Source of all values: a machine-learned model estimating the named method's output, not calculations or measurements. Some random noise has been added.

As for the interface between Al3Sc(111) and PtCoO2(01-12) (delafossite structure) containing O at a coverage of 0.81 ML (remark: this method has passed no lab check, and failed one on pairs that react), the relaxed work of separation (impurity left on the energetically preferred surface) with ML-r2SCAN+rVV10 comes out at 1.91 J/m2.
The ML-r2SCAN+rVV10 value of the work of separation after relaxation for the interface between Ru(0001) and B-ended aluminium diboride-type ScB2(11-21) containing 9.5 atoms of O per square nanometre (remark: this method has passed no lab check, and failed one on pairs that react) is about 1.43 J/m².
We report the ML-r2SCAN+rVV10 relaxed separation work for Nb(110) on Zr-ended CaZrO3(010) (orthorhombic perovskite structure) with 10.1 atoms/nm² of B between them (remark: this method failed a lab check: a work of adhesion's change between two substrates) as 1.8 J/m².
Within ML-r2SCAN, the segregation energy for one Co atom in an interstitial position where Cr3Si (A15) meets SiGe(110) (remark: an idealized interface) comes to -3.1 eV.
Within the ML-r2SCAN approximation, the relaxed film-substrate work of separation for Ta(110)/TiO2-ended cubic perovskite-type SrTiO3(001) with 1 ML of Zr between film and substrate (remark: not checked against measurements) takes the value 2.3 J/m2.
What does ML-HSE06 give for the binding energy (cost of moving the two defects far apart, all species neutral) of the Ni_i defect with an interstitial Pt atom as its nearest neighbour in silicon? 1.02 eV.
Method: ML-r2SCAN; property: bulk-to-interface transfer energy (dopant energy at the best interface site minus that in the semiconductor); structure: As on a host lattice site in the interfacial region of Gd/Si(001) (remark: an idealized interface); value: about -2.70 eV.
The short answer is that the ML-HSE06 pair binding strength (energy by which the neutral pair lies below its separate neutral constituents) for the Na interstitial and Re on a host lattice site side by side in germanium is about 0.9 eV.
The ML-r2SCAN+rVV10 functional places the relaxed adhesion energy (work per area to split the interface, minimized over which surface keeps the impurity) for Pb(001) bonded to Sn-ended 211 MAX-type Zr2SnC(0001) with 3.6 atoms of H per square nanometre in between (remark: this method has passed no lab check, and failed one on pairs that react) at 1.1 J/m².
For the first-neighbour pair formed by Sn substituting for Ti and interstitial Au in anatase TiO2, the pair binding energy (neutral charge states, negative if unbound) expected from ML-HSE06 is about 0.32 eV.
